Surrogate-model predictions

monoclinic hafnia, interstitial Cr (Cr_i) diffusion, doubly positive by estimated r2SCAN => migration barrier 3.02 eV
wurtzite GaN in P63mc, Nb on Ga's site next to interstitial Be by surrogate HSE06 => association energy for E_F = E_v + E_g/2 (positive means attraction) -1.05 eV
zincblende silicon carbide, pair made of an Al-on-Si substitution and a Na-on-C substitution (Al_Si–Na_C) by ML-predicted HSE06 => association energy for Al_Si^{-} + Na_C^{3+} → (Al_Si–Na_C)^{2+} (positive means attraction) 1.99 eV
alpha-aluminum oxide in R-3c, pair made of an As-on-O substitution and a Sn-on-Al substitution (As_O–Sn_Al) by estimated HSE06 (remark: shallow levels aren't counted) => E(0/2-) - E_VBM 6.33 eV